Rough figures, taken from calculations and perturbed at random.

If approximate HSE is used for the N_O–C_O center in quartz (SiO₂) (P3₂21), the resulting metastable (+2/+1) CTL below the CBM is 7.3 eV.
The approximate HSE data give the metastable (+4/+3) CTL below the CBM for the Sr_Hf–C_O center in baddeleyite-type HfO₂ (remark: C_O–Sr_Hf(+4) may not be converged) as 3.02 eV.
The approximate HSE functional places the metastable (+1/0) CTL below the CBM for Ge on Al's site next to Zr on Al's site in alpha-Al2O3 (R-3c) at 3.4 eV.
We consider the Oᵢ–In_Ga center in β-Ga₂O₃ (C2/m), for which the approximate HSE metastable (0/−1) CTL below the CBM is 0.6 eV.
Result for the V_Al–C_N center in wurtzite AlN (P6₃mc) (remark: C_N–v_Al(0) can rearrange into a lower defect; C_N–v_Al can rearrange into a lower defect), approximate HSE level, metastable (+1/0) CTL below the CBM: about 3.4 eV.
Q: What is the approximate HSE metastable (+1/0) CTL below the CBM for the Ca_Ga–Ca_Ga center in α-GaN (remark: the host may rearrange around Ca_Ga–Ca_Ga(+1))? A: 3.0 eV.
For the Cᵢ–Mg_C center in cubic diamond (C) (remark: Mg_C–C_i(0) has rearranged away from the named sites), the metastable (0/−1) CTL below the CBM at the approximate HSE level of theory is about 3.1 eV.
